Estimated by a model fitted to DFT

{"compound": "4H-SiC", "space_group": "P63mc", "system": "K on Si's site next to interstitial Li", "method": "surrogate hybrid DFT (HSE06)", "remark": "shallow levels aren't counted", "(+1/0) CTL above the VBM [eV]": 0.58}
{"compound": "monoclinic ZrHfO₄", "space_group": "Pc", "system": "P-on-Hf substitution complexed with a Si-on-Zr substitution, ordered alloy", "method": "ML-hybrid DFT (HSE06)", "binding energy E_b (positive means attraction) for (P_Hf-Si_Zr)⁻¹ from P_Hf⁻¹ + Si_Zr⁰ [eV]": 0.75}
{"compound": "alpha-Al2O3", "space_group": "R-3c", "system": "S on O's site next to W on Al's site", "method": "ML-hybrid DFT (HSE06)", "remark": "shallow levels aren't counted", "(+1/0) CTL above the VBM [eV]": 5.13}
{"compound": "monoclinic HfO2", "space_group": "P21/c", "system": "Si on Hf's site next to interstitial Mn", "method": "estimated hybrid DFT (HSE06)", "binding energy E_b (positive means attraction) for (Si_Hf-Mnᵢ)⁺⁴ from Si_Hf⁰ + Mnᵢ⁺⁴ [eV]": 1.81}
{"compound": "diamond cubic Si", "space_group": "Fd3̄m", "system": "Fe in an interstitial position complexed with Fe in an interstitial position", "method": "surrogate hybrid DFT (HSE06)", "binding energy E_b (positive means attraction) for E_F at the VBM [eV]": 0}
{"compound": "wurtzite GaN", "system": "Hf-on-Ga substitution complexed with a Hf-on-Ga substitution", "method": "ML-hybrid DFT (HSE06)", "binding energy E_b (positive means attraction) for E_F at the CBM [eV]": -0.17}
{"compound": "zinc-blende GaAs", "space_group": "F4̄3m", "system": "diffusion of the Cl_As-V_As complex, singly positive", "method": "ML-DFT (r2SCAN)", "migration barrier [eV]": 2.57}